# Surrogate-model predictions for real and hypothetical materials

Calculations on a film of Ir (001) on wurtzite-type AlN (10−10) with ML-r²SCAN+rVV10 (remark: this method failed a lab check) yield a contact angle θ of 94 degrees.
With ML-r²SCAN+rVV10, we obtain for a film of RuAl (110) on B-type pentoxide-type Nb2O5 (111) (remark: this method failed a lab check) a contact angle θ of 119 degrees.
With ML-r²SCAN+rVV10, we obtain for a film of Ni (111) on α-MoB-type WB (112) (remark: this method failed a lab check) a contact angle θ of 34 degrees.
With ML-r²SCAN+rVV10, we obtain for a film of Rh (001) on rock salt-type NbC (001) (remark: this method failed a lab check) a contact angle θ of 73 degrees.
Calculations on a film of Ta (110) on SnO2-terminated cubic perovskite-type BaSnO3 (001) with ML-r²SCAN+rVV10 (remark: this method failed a lab check) yield a contact angle θ of 79 degrees.
Calculations on a film of Pt (001) on wurtzite-type ZnO (10−10) with ML-r²SCAN+rVV10 (remark: this method failed a lab check) yield a contact angle θ of 103 degrees.
Calculations on Sr(111) on Ta3N5(110) (pseudobrookite structure) with ML-r²SCAN+rVV10 (remark: this method failed a lab check) yield a contact angle θ of 0 degrees.
Calculations on a film of Au (001) on TiO2-terminated cubic perovskite-type SrTiO3 (001) with ML-r²SCAN+rVV10 (remark: this method failed a lab check) yield a contact angle θ of 110 degrees.
With ML-r²SCAN+rVV10, we obtain for a film of Ru (0001) on MnP-type NiGe (111) (remark: this method failed a lab check) a contact angle θ of 82 degrees.
Calculations on a film of Cu (001) on Al-terminated 211 MAX-type Ti2AlC (0001) with ML-r²SCAN+rVV10 (remark: this method failed a lab check) yield a contact angle θ of 47 degrees.
With ML-r²SCAN+rVV10, we obtain for a film of Re (0001) on rock salt-type SrO (110) (remark: this method failed a lab check) a contact angle θ of 123 degrees.
Calculations on a film of Ni (001) on V-terminated cubic perovskite-type SrVO3 (001) with ML-r²SCAN+rVV10 (remark: this method failed a lab check) yield a contact angle θ of 104 degrees.
Calculations on La(111) on N-ended Ta2N(−12−11) (ε-Fe2N structure) with ML-r²SCAN+rVV10 (remark: this method failed a lab check) yield a contact angle θ of 0 degrees.
Calculations on a film of Zn (0001) on ζ-Fe2N-type Mo2C (111) with ML-r²SCAN+rVV10 (remark: this method failed a lab check) yield a contact angle θ of 0 degrees.
With ML-r²SCAN+rVV10, we obtain for Cu3Au(111) on KMgF3(110) (cubic perovskite structure) (remark: this method failed a lab check) a contact angle θ of 133 degrees.
Calculations on Al3Sc(111) on W2C(101) (ζ-Fe2N structure) with ML-r²SCAN+rVV10 (remark: this method failed a lab check) yield a contact angle θ of 0 degrees.
Calculations on a film of Ag (001) on C40-type TaSi2 (0001) with ML-r²SCAN+rVV10 (remark: this method failed a lab check) yield a contact angle θ of 37 degrees.
Calculations on a film of Sn (100) on bismite-type Bi2O3 (010) with ML-r²SCAN+rVV10 (remark: this method failed a lab check) yield a contact angle θ of 100 degrees.
With ML-r²SCAN+rVV10, we obtain for W(110) on ZrO2(110) (polar orthorhombic hafnia structure) (remark: this method failed a lab check) a contact angle θ of 118 degrees.
Calculations on Cu(001) on C-ended Ti3AlC(111) (antiperovskite structure) with ML-r²SCAN+rVV10 (remark: this method failed a lab check) yield a contact angle θ of 41 degrees.
With ML-r²SCAN+rVV10, we obtain for Au(111) on TiSi(210) (FeB structure) (remark: this method failed a lab check) a contact angle θ of 12 degrees.
With ML-r²SCAN+rVV10, we obtain for a film of Sb (0001) on niobium monoxide-type NbO (110) (remark: this method failed a lab check) a contact angle θ of 0 degrees.
With ML-r²SCAN+rVV10, we obtain for a film of Re (0001) on BaO-terminated cubic perovskite-type BaZrO3 (001) (remark: this method failed a lab check) a contact angle θ of 137 degrees.
Calculations on a film of Pd (111) on TaN (10−11) (ε-TaN type) with ML-r²SCAN+rVV10 (remark: this method failed a lab check) yield a contact angle θ of 16 degrees.
With ML-r²SCAN+rVV10, we obtain for a film of Re (0001) on paratellurite-type TeO2 (101) (remark: this method failed a lab check) a contact angle θ of 122 degrees.
Calculations on a film of TiAl (101) on rutile-type RuO2 (110) with ML-r²SCAN+rVV10 (remark: this method failed a lab check) yield a contact angle θ of 9 degrees.
Calculations on a film of Au (001) on Al-terminated aluminium diboride-type AlB2 (0001) with ML-r²SCAN+rVV10 (remark: this method failed a lab check) yield a contact angle θ of 17 degrees.
With ML-r²SCAN+rVV10, we obtain for a film of CuZn (110) on M′-fergusonite-type YTaO4 (010) (remark: this method failed a lab check) a contact angle θ of 132 degrees.
Calculations on a film of Na (110) on Sn-terminated orthorhombic perovskite-type SrSnO3 (010) with ML-r²SCAN+rVV10 (remark: this method failed a lab check) yield a contact angle θ of 0 degrees.
Calculations on a film of In (101) on scheelite-type CaWO4 (001) with ML-r²SCAN+rVV10 (remark: this method failed a lab check) yield a contact angle θ of 111 degrees.
Calculations on a film of Os (0001) on antifluorite-type Na2O (110) with ML-r²SCAN+rVV10 (remark: this method failed a lab check) yield a contact angle θ of 131 degrees.
With ML-r²SCAN+rVV10, we obtain for a film of NiAl (110) on In2O3 (110) (bixbyite type) (remark: this method failed a lab check) a contact angle θ of 95 degrees.